Surrogate-model predictions

| formula | method | remark | work of separation [J/m²] |
|---|---|---|---|
| monoclinic Ni3Sn4(001)/orthorhombic SiSe2(110) | ML-estimated r2SCAN+rVV10 | this method failed a lab check: work of separation | 0.41 |
| Cmc21 SrBi2Ta2O9(100) on I41/a SrZnF4(001) | ML-estimated r2SCAN+rVV10 | - | 1.54 |
| orthorhombic YGe3(010)/stannite-type Cu2CdGeTe4(001) | ML-estimated r2SCAN+rVV10 | this method failed a lab check: work of separation | 1.86 |
| R3m NiS(02-21) on Pm-3n V3Ge(110) | ML-estimated r2SCAN+rVV10 | - | 4.39 |
| Ru(0001) on Ti2N(101) (anti-rutile structure) | ML-estimated r2SCAN+rVV10 | this method has passed no lab check, and failed one on pairs that react | 4.13 |
| tetragonal TaP(101)/hexagonal Ti(10-11) | ML-estimated r2SCAN+rVV10 | - | 4.87 |
| tetragonal TiH2(101)/CsCl-type YAg(100) | ML-estimated r2SCAN+rVV10 | - | 2.16 |
| face-centered cubic Th(100)/cubic FeCo(110) | ML-estimated r2SCAN+rVV10 | - | 3.68 |
| body-centered cubic Ta(110)/monoclinic BiO2(100) | ML-estimated r2SCAN+rVV10 | this method failed a lab check: work of separation | 5.04 |
| cubic Mg2Si(110)/tetragonal AlInP2(112) [zincblende (110)] | ML-estimated r2SCAN+rVV10 | - | 1.13 |
| α-Co2Si(101)/hexagonal WS2(0001) | ML-estimated r2SCAN+rVV10 | this method failed a lab check: work of separation | 1.42 |
| Fm-3m NbC(100) on P63/mmc Tm(0001) | ML-estimated r2SCAN+rVV10 | - | 3.02 |